Surrogate-model predictions for materials that may not exist (not first-principles results):

Calculations on the yttrium silver oxide Y$_{2}$AgO in Cmcm, #63 with ML-DFT-r2SCAN yield a bulk modulus of 94 GPa.